Within ML-r²SCAN, Sc2ZnIr3 (space group #65) is found to have a root-mean-square Fermi velocity of 8.3 ×10⁵ m/s.
ZrPd7Ge2 (space group #139) was studied in ML-r²SCAN, where its root-mean-square Fermi velocity equals 5.83 ×10⁵ m/s.
Within ML-r²SCAN, AlCoGa (space group #187) is found to have a root-mean-square Fermi velocity of 5.29 ×10⁵ m/s.
Sr3Pd4P2As2 (space group #164) was studied in ML-r2SCAN+rVV10, where its root-mean-square Fermi velocity equals 5.85 ×10⁵ m/s.
In6AuSi (space group #25) was studied in ML-r²SCAN, where its root-mean-square Fermi velocity equals 9.9 ×10⁵ m/s.
Within ML-r²SCAN, Sc4Mg5Ni2 (space group P2/m) is found to have a root-mean-square Fermi velocity of 3.35 ×10⁵ m/s.
Ta2Mn5Ge (space group #55) was studied in ML-r²SCAN, where its root-mean-square Fermi velocity equals 2.43 ×10⁵ m/s.
Within ML-r²SCAN, Sc4RuBi2Ga (space group #166) is found to have a root-mean-square Fermi velocity of 4.52 ×10⁵ m/s.
Sc6Co5 (space group #139) was studied in ML-r²SCAN, where its root-mean-square Fermi velocity equals 3.87 ×10⁵ m/s.
Within ML-r2SCAN+rVV10, Ba2Pd4AgSe3 (space group #146) is found to have a root-mean-square Fermi velocity of 2.99 ×10⁵ m/s.
Within ML-r²SCAN, Cu3Pt4Al2 (space group #12) is found to have a root-mean-square Fermi velocity of 8.4 ×10⁵ m/s.
Within ML-r²SCAN, GaPtBi (space group #12) is found to have a root-mean-square Fermi velocity of 8.2 ×10⁵ m/s.
Fe3Cu4Ru (space group #2) was studied in ML-r²SCAN, where its root-mean-square Fermi velocity equals 3.88 ×10⁵ m/s.
Within ML-r²SCAN, ZrTi2GeB12 (space group #160) is found to have a root-mean-square Fermi velocity of 5.13 ×10⁵ m/s.
Within ML-r2SCAN+rVV10, Ac4F5Cl (space group C2/m) is found to have a root-mean-square Fermi velocity of 3.09 ×10⁵ m/s.
Within ML-r²SCAN, V2MoCo9 (space group #6) is found to have a root-mean-square Fermi velocity of 2.24 ×10⁵ m/s.